Values estimated by a neural network for possibly hypothetical materials (not calculations)

formula & symmetry & method & absorptance averaged over the solar spectrum in the opaque limit [%] \\
\hline
Rh$_{2}$BiSb (rhodium bismuth antimonide) & P$\bar{6}$m2 & ML-r²SCAN & 37.8 \\
Au2HfAl & Pmmn & ML-r²SCAN & 42.2 \\
Ca2MgAu3 & P-3m1 & ML-r²SCAN & 23.2 \\
Sr3Ag2Sn4 & C2/m & ML-r²SCAN & 53.6 \\
Hf$_{4}$WSn$_{3}$ intermetallic & P4/mmm & ML-r²SCAN & 44.1 \\
Y$_{3}$Pd$_{12}$In intermetallic & P4/mmm & ML-r²SCAN & 46.8 \\
Ca$_{4}$Ru$_{2}$B$_{3}$ (calcium ruthenium boride) & C2/m & ML-r²SCAN & 51.1 \\
Ba$_{3}$Ag$_{4}$Al$_{4}$ intermetallic & Imm2 & ML-r²SCAN & 40.7 \\